tetragonal In$_3$Ir$_4$MgBa$_2$ [P$\bar{4}$m2, #115] was studied in ML-r2SCAN, where its ρλ figure of merit along the worst transport axis equals 42 ×10⁻¹⁶ Ω m².

Within ML-r2SCAN, orthorhombic AuRhSn$_2$YSr$_2$ [Cmmm, #65] is found to have a ρλ figure of merit along the worst transport axis of 68 ×10⁻¹⁶ Ω m².

Within ML-r2SCAN, orthorhombic CoFeMg$_2$Ge$_2$ [Ibam, #72] is found to have a ρλ figure of merit along the worst transport axis of 60 ×10⁻¹⁶ Ω m².

orthorhombic Bi$_3$Rh$_2$Ca$_3$ [Cmcm, #63] was studied in ML-r2SCAN, where its ρλ figure of merit along the worst transport axis equals 40 ×10⁻¹⁶ Ω m².

CeNi2Ge2 [P4/nmm] was studied in ML-r2SCAN, where its ρλ figure of merit along the worst transport axis equals 30 ×10⁻¹⁶ Ω m².

orthorhombic AlGe$_3$O$_8$ [Immm, #71] was studied in ML-r2SCAN, where its ρλ figure of merit along the worst transport axis equals 64 ×10⁻¹⁶ Ω m².

Within ML-r2SCAN, tetragonal Cu$_3$Te$_2$ [P$\bar{4}$2$_1$m, #113] is found to have a ρλ figure of merit along the worst transport axis of 26 ×10⁻¹⁶ Ω m².

Within ML-r2SCAN, SrMg9Pd3 [C2/m] is found to have a ρλ figure of merit along the worst transport axis of 18 ×10⁻¹⁶ Ω m².